Machine-learning estimates, not calculations

{"compound": "Sb2S3(100) (Pnma)/BaO2(001) (I4/mmm) stack", "method": "ML-estimated r2SCAN+rVV10", "W_sep [J/m2]": 0.3}
{"compound": "R-3c AlF3(10-11) on P63/mmc BaAgSb(0001)", "method": "ML-estimated r2SCAN+rVV10", "W_sep [J/m2]": 0.55}
{"compound": "TiRe(111) (Pm-3m)/Mo2N(100) (I41/amd) stack", "method": "ML-estimated r2SCAN+rVV10", "W_sep [J/m2]": 4.38}
{"compound": "As(0001) (R-3m)/NbPd3(101) (I4/mmm) stack", "method": "ML-estimated r2SCAN+rVV10", "W_sep [J/m2]": 2.98}
{"compound": "CaSc2O4(001) (Pnma)/HgI2(001) (P42/nmc) stack", "method": "ML-estimated r2SCAN+rVV10", "W_sep [J/m2]": 0.38}
{"compound": "VRh3(100) (Pm-3m)/Cu2CdGeSe4(001) (I-42m) stack", "method": "ML-estimated r2SCAN+rVV10", "remark": "this method failed a lab check: work of separation", "W_sep [J/m2]": 2.48}
{"compound": "ZrH2(101) (I4/mmm)/Pd3P2S8(0001) (P-3m1) stack", "method": "ML-estimated r2SCAN+rVV10", "remark": "this method failed a lab check: work of separation", "W_sep [J/m2]": 0.51}
{"compound": "AlInN2(100) (Pmc21) [wurtzite (11-20)]/CaZrO3(010) (Pnma) stack", "method": "ML-estimated r2SCAN+rVV10", "W_sep [J/m2]": 2.74}